The numbers that follow are not calculations or measurements: all are machine-learned estimates of what the specified method would give. Some random noise has been added.

The entry for an interface between TaSi2 and Ge(111) containing one tellurium atom in place of a host Ge atom (remark: an idealized interface) records the ML-r2SCAN segregation energy as about -2.00 eV.
ML-r2SCAN predicts the dopant segregation energy (best interface site relative to the semiconductor interior, negative if the interface is preferred) for manganese at an interstitial site where Yb meets Si(001) (remark: an idealized interface) to be -1.29 eV.
System: the defect in Ge (germanium) made by adding the lithium interstitial to the BeV complex; functional: ML-HSE06; interstitial detachment energy (cost of moving the added interstitial far from the cluster, all species neutral): 1.8 eV.
In the case of a defect pair of Sc replacing W and the S vacancy in 2H-WS₂, the E_bind (neutral defects, positive means attraction) from ML-HSE06 is 0.6 eV.
ML-r2SCAN dopant segregation energy for beryllium on the Ge sublattice in the interfacial region of a-HfO2/Ge(001) (remark: an idealized interface; a learned potential made the glass): about -2.05 eV.
Entry for Ti-terminated Ti3SiC2(0001) (312 MAX structure) covered first with carbon at a coverage of 1/4 ML and then with Rh(111) (remark: not checked against measurements): ML-r2SCAN interfacial work of separation = about 5.4 J/m^2.
With ML-r2SCAN, the bulk-to-interface transfer energy (dopant energy at the best interface site minus that in the semiconductor) for a single platinum interstitial at the interface of CaGe2 on Si(111) (remark: an idealized interface) is about -1.1 eV.
The ML-r2SCAN value of the work of separation (relaxed, with the impurity staying on whichever surface gives the lower energy) for an interface holding sulfur at a dose of 1.3e15 cm^-2 between Nb(110) and N-terminated Ta2N(-12-11) (ε-Fe2N structure) (remark: not checked against measurements) is 1.9 J/m^2.
In the case of the TiAl(101)/IrO2(100) (rutile structure) stack with 9.9 fluorine atoms per square nanometre between the layers (remark: this method has passed no lab check, and failed one on pairs that react), the relaxed work of separation (cost per unit area of detaching the film, with the impurity on the more favourable face) from ML-r2SCAN+rVV10 is 3.7 J/m^2.
[ML-HSE06] The E_bind (neutral pair from neutral constituents, isolated defects minus complex) for a Mn_Si-Mo_Si pair in diamond cubic Si (Fd-3m) is 1.6 eV.
Checked the ML-HSE06 binding energy (positive if they attract) (between neutral defects) for As_Ge–H_Si in zinc-blende Si0.5Ge0.5 (F-43m, an ordered alloy) and got 1.9 eV.
Evaluating the pair binding strength (energy by which the neutral pair lies below its separate neutral constituents) for substitutional silicon on the Mo site and an adsorbed oxygen atom side by side in single-layer MoTe2 with ML-HSE06 gives about 1.2 eV.
Turning to F on Si's site next to interstitial vanadium in zinc-blende SiGe (F-43m, an ordered alloy), the ML-HSE06 pairing energy (neutral defects, energy released on pairing) amounts to 2.1 eV.
Note that the ML-HSE06 pair binding energy (neutral defects, positive means attraction) for the Mn–Pd complex (Mn_i–Pd_i) in germanium is 1.41 eV.
Q: What is the ML-HSE06 binding energy (positive if they attract) (between neutral defects) for the Y-vacancy pair (Y(In)–V(O)) in cubic indium oxide? A: about -0.23 eV.
